Estimates for ideal, clean interfaces

{"compound": "cubic zinc diselenide (100)/tetragonal iron trigallide (001) interface", "method": "ML-predicted r²SCAN+rVV10", "work of separation (WoS) [J m-2]": 2.35}
{"compound": "cubic SiC2N4(100)/monoclinic CuNbO3(110) interface", "method": "ML-predicted r²SCAN+rVV10", "work of separation (WoS) [J m-2]": 2.08}
{"compound": "cubic rhodium silicide (100)/hexagonal niobium nitride (10-10) interface", "method": "ML-predicted r²SCAN+rVV10", "work of separation (WoS) [J m-2]": 1.97}
{"compound": "I4/mcm Zr2Ni(110) on 4H SiC(10-10)", "method": "ML-predicted r²SCAN+rVV10", "remark": "this method failed a lab check: work of separation", "work of separation (WoS) [J m-2]": 4.1}
{"compound": "MgB-terminated magnesium diboride (10−14)–nickel(001) interface", "method": "ML-predicted r²SCAN+rVV10", "remark": "this method has passed no lab check, and failed one on pairs that react", "interfacial cleavage energy [J m-2]": 3.67}
{"compound": "orthorhombic tungsten diphosphide (010)/rhombohedral boron(01-12) interface", "method": "ML-predicted r²SCAN+rVV10", "remark": "this method failed a lab check: work of separation", "work of separation (WoS) [J m-2]": 3.49}
{"compound": "hexagonal trititanium aluminide (10-10)/orthorhombic indium(I) bromide (010) interface", "method": "ML-predicted r²SCAN+rVV10", "remark": "this method failed a lab check: work of separation", "work of separation (WoS) [J m-2]": 1.93}
{"compound": "Co(0001) on Si-ended CoSi(111) (FeSi structure)", "method": "ML-predicted r²SCAN+rVV10", "remark": "this method has passed no lab check, and failed one on pairs that react", "interfacial cleavage energy [J m-2]": 3.93}
{"compound": "P21/m NbSe3(001) on Pnma NiGe(011)", "method": "ML-predicted r²SCAN+rVV10", "work of separation (WoS) [J m-2]": 0.87}
{"compound": "CuZn(110) on NiGe(011) (MnP structure)", "method": "ML-predicted r²SCAN+rVV10", "remark": "this method has passed no lab check, and failed one on pairs that react", "interfacial cleavage energy [J m-2]": 2.34}
{"compound": "cubic potassium(100)/monoclinic Co2Al9(001) interface", "method": "ML-predicted r²SCAN+rVV10", "work of separation (WoS) [J m-2]": 0.92}
{"compound": "Imm2 Cu2SnTe3(010) on Pa-3 PdAs2(110)", "method": "ML-predicted r²SCAN+rVV10", "work of separation (WoS) [J m-2]": 1.06}
{"compound": "Be(0001) on TiAl-ended Ti3AlN(111) (antiperovskite structure)", "method": "ML-predicted r²SCAN+rVV10", "remark": "this method has passed no lab check, and failed one on pairs that react", "interfacial cleavage energy [J m-2]": 3.82}
{"compound": "P-421c Pd4S(100) on Fm-3m Au(111)", "method": "ML-predicted r²SCAN+rVV10", "work of separation (WoS) [J m-2]": 2.89}
{"compound": "cubic palladium diantimonide (110)/tetragonal yttrium disilicide (101) interface", "method": "ML-predicted r²SCAN+rVV10", "work of separation (WoS) [J m-2]": 1.92}
{"compound": "tetragonal copper dialuminide (101)/tetragonal NbGa3(101) interface", "method": "ML-predicted r²SCAN+rVV10", "work of separation (WoS) [J m-2]": 2.89}
{"compound": "orthorhombic silver sulfate (011)/cubic lead sulfide (110) interface", "method": "ML-predicted r²SCAN+rVV10", "work of separation (WoS) [J m-2]": 1.11}
{"compound": "trigonal titanium disulfide (0001)/hexagonal zinc oxide (11-20) interface", "method": "ML-predicted r²SCAN+rVV10", "work of separation (WoS) [J m-2]": 0.45}
{"compound": "tetragonal bismuth oxyselenide (101)/rhombohedral cadmium chloride (0001) interface", "method": "ML-predicted r²SCAN+rVV10", "work of separation (WoS) [J m-2]": 0.26}
{"compound": "orthorhombic Y3TaO7(010)/orthorhombic silver(III) oxide (010) interface", "method": "ML-predicted r²SCAN+rVV10", "work of separation (WoS) [J m-2]": 1.54}
{"compound": "P-3m1 Ta2C(0001) on Pm-3m HoHg(111)", "method": "ML-predicted r²SCAN+rVV10", "work of separation (WoS) [J m-2]": 3.33}
{"compound": "cubic VIr3(100)/orthorhombic BaSiN2(010) interface", "method": "ML-predicted r²SCAN+rVV10", "remark": "this method failed a lab check: work of separation", "work of separation (WoS) [J m-2]": 0.88}
{"compound": "Cmcm TaB(010) on Pm-3n Cr3Si(111)", "method": "ML-predicted r²SCAN+rVV10", "work of separation (WoS) [J m-2]": 5.93}
{"compound": "cubic yttrium antimonide (100)/tetragonal barium hydride chloride (101) interface", "method": "ML-predicted r²SCAN+rVV10", "remark": "this method failed a lab check: work of separation", "work of separation (WoS) [J m-2]": 0.95}